Estimates from a network trained on simulations for known or invented materials (not first-principles results).

With ML-HSE06 + spin-orbit coupling, we obtain for the InAlAs (18.75% In)–InGaAs (93.75% In) heterointerface, (001) orientation, at the in-plane lattice constant of InP (remark: this method failed a lab check) a conduction band offset of In0.9375Ga0.0625As with respect to In0.1875Al0.8125As of -0.95 eV.
With ML-r²SCAN, we obtain for orthorhombic Ir9O [No. 59] an estimated VBM–CBM gap of 0.00 eV.
With ML-r2SCAN+rVV10, we obtain for Y2HfS5 [P2] (temperature: 300) an average LTC at 300 K excluding isotope scattering, from r2SCAN Boltzmann transport calculations of 3.4 W m-1 K-1.
With ML-r2SCAN+rVV10, we obtain for MgPd (110) [Pm-3m] on a Cu (100) [Fm-3m] substrate (remark: this method failed a lab check) a separation work of 2.78 J m-2.
With ML-r2SCAN+U, we obtain for the tetragonal CdNi2O4(110) surface [No. 88] (from the bulk band edges) an ionization potential (IP) of 5.33 eV.
Calculations on GaAs0.5P0.5/Al0.375Ga0.625P on GaP(001) with ML-HSE06 + spin-orbit coupling (remark: this method failed a lab check) yield a conduction band offset of Al0.375Ga0.625P with respect to GaAs0.5P0.5 of -0.22 eV.
Calculations on orthorhombic B4HoRu2Y [No. 38] with ML-r²SCAN yield a G of 96 GPa.
Calculations on F-43m ZnS(110) on Fd-3m ZnAl2O4(110) with ML-r2SCAN+rVV10 with HSE06 band edges yield a valence band offset of ZnS with respect to ZnAl2O4 of 1.87 eV.
With ML-r²SCAN, we obtain for the (11-20) surface of Sc5RuZn4 [R-3m] a surface energy per unit area of 1.51 J m-2.
With ML-HSE06 + spin-orbit coupling, we obtain for the AlGaAs (68.75% Al)–In0.1875Al0.3125Ga0.5As heterointerface, (001) orientation, at the in-plane lattice constant of GaP (remark: this method failed a lab check) a valence band offset of Al0.6875Ga0.3125As with respect to In0.1875Al0.3125Ga0.5As of -0.30 eV.
Calculations on a-Al0.56Sr0.44O1.28 with ML-r2SCAN+rVV10 (remark: a learned potential made the glass) yield a mass density of 3.69 g/cm³.
Calculations on tetragonal Al2Ge3Ir4Zr [No. 115] with ML-r²SCAN yield an estimated VBM–CBM gap of 0.00 eV.
Calculations on F-43m ZnS(100) on P-6m2 GaSe(0001) with ML-r2SCAN+rVV10 with HSE06 band edges yield a valence band offset of ZnS with respect to GaSe of 0.05 eV.
Calculations on monoclinic O3Po3Si8Te4Ti6 [No. 12] with ML-r²SCAN yield an estimated VBM–CBM gap of 0.00 eV.
With ML-r2SCAN+rVV10 with HSE06 band edges, we obtain for single-layer PdSe2/Td-WTe2 (remark: this method failed a lab check) a φBn of 1.09 eV.
Calculations on the orthorhombic perovskite-type LaScO3 (001)–Zn (0001) interface with ML-r2SCAN+rVV10 with HSE06 band edges yield a φBn of 2.32 eV.
Calculations on a RbSmO2 (10-14) [R-3m]/ZrO2 (101) [P42/nmc] junction with ML-r2SCAN+rVV10 with HSE06 band edges (remark: 4f levels left out) yield a valence band offset of RbSmO2 with respect to ZrO2 of 1.04 eV.
With ML-r²SCAN, we obtain for a single rhodium impurity atom in cubic W (wolfram) [No. 229] a solution energy relative to the elemental solute of 0.97 eV.
With ML-r²SCAN, we obtain for the cubic Bi4In3Pt(210) surface [No. 215] a surface energy per unit area of 0.39 J m-2.
Calculations on monoclinic Cs2Se3Sn [No. 12] with ML-HSE yield an estimated VBM–CBM gap of 2.73 eV.
Calculations on a neutral O vacancy in SiTeO5 [I-4] (O-rich) with ML-r²SCAN yield an E_f of 2.01 eV.
With ML-r2SCAN+rVV10, we obtain for single-layer phosphorene/Cu (100) an energy per unit area to separate the interface into unrelaxed slabs of 1.61 J m-2.
With ML-HSE, we obtain for an iron substitutional on niobium in monoclinic YNbO4 (yttrium orthoniobate) [No. 15] (remark: further charges may be stable) a (0/+) thermodynamic transition level above the valence band edge of 0.74 eV.
Calculations on rhombohedral Cu6LaNb [No. 166] with ML-r²SCAN yield a plasma energy ħω_p of 3.28 eV.